formula & space group & method & surface energy [J/m²] \\
\hline
Li3FeNiO2F3(110) & I4mm, tetragonal & ML-r2SCAN meta-GGA & 0.67 \\
NaLaTa2O7(110) & Imma, orthorhombic & ML-GGA-PBEsol & 1.22 \\